Rough figures, taken from calculations and perturbed at random.

Density functional theory with approximate DFT-r2SCAN puts the lowest calculated energy vs. the NN pair (charge 0, separation 3.83 Å) for the Hf_In-N_O associate in bixbyite In2O3 (Ia-3) at about -0.05 eV.
If you need the lowest calculated energy vs. the NN pair (charge 0, separation 4.51 Å) for Na on Ca's site next to a vacancy of F in CaF2 (Fm-3m), approximate DFT-r2SCAN gives 0.11 eV.
The table lists the approximate DFT-r2SCAN lowest calculated energy vs. the NN pair (charge +2, separation 3.75 Å) for the Ge_Zr-Vac_O associate in monoclinic O2Zr as about 0.8 eV.
Modelling the C_N-Ti_Al associate in 2H-AlN with approximate DFT-r2SCAN, one finds that the lowest calculated energy vs. the NN pair (charge 0, separation 3.08 Å) is about 0.39 eV.
The approximate DFT-r2SCAN prediction for the lowest calculated energy vs. the NN pair (charge +2, separation 5.67 Å) of the Cl_Se-Cl_Se associate in zinc-blende SeZn (F-43m) is about -0.04 eV.
Estimated lowest calculated energy vs. the NN pair (charge +2, separation 5.13 Å) for Hf on In's site next to Ti on In's site in bixbyite In2O3 (Ia-3) (approximate DFT-r2SCAN): 0.10 eV.
What does approximate DFT-r2SCAN give for the lowest calculated energy vs. the NN pair (charge 0, separation 4.7 Å) of the C_As-Si_Ga associate in zinc-blende AsGa? about 0.29 eV.
Modelling the F_O-Vac_Hf associate in zircon-type HfO4Si with approximate DFT-r2SCAN, one finds that the lowest calculated energy vs. the NN pair (charge -3, separation 4.04 Å) is about 1.4 eV.
Density functional theory with approximate DFT-r2SCAN puts the lowest calculated energy vs. the NN pair (charge -3, separation 4.4 Å) for the N_O-Sr_Zr associate in monoclinic O2Zr (P21/c) at -0.17 eV.
At the approximate DFT-r2SCAN level, the lowest calculated energy vs. the NN pair (charge -3, separation 3.93 Å) for the F_O-Vac_Ge associate in rutile GeO2 (remark: F_O–v_Ge can rearrange into a lower defect) is about 1.56 eV.
Q: What is the approximate DFT-r2SCAN lowest calculated energy vs. the NN pair (charge 0, separation 3.56 Å) for the Mg_C-S_C associate in diamond (C)? A: about 3.24 eV.
For N on As's site next to Si on Ga's site in zinc-blende GaAs (F-43m), the lowest calculated energy vs. the NN pair (charge +1, separation 4.7 Å) at the approximate DFT-r2SCAN level of theory is -0.25 eV.
This section concerns the Ga_Ge-N_O associate in rutile GeO2 (P42/mnm), whose lowest calculated energy vs. the NN pair (charge -2, separation 3.35 Å) in approximate DFT-r2SCAN is about -0.8 eV.
Result for S on O's site next to a vacancy of Zn in wurtzite ZnO (P63mc) (remark: S_O–v_Zn can rearrange into a lower defect), approximate DFT-r2SCAN level, lowest calculated energy vs. the NN pair (charge -2, separation 3.23 Å): 0.36 eV.
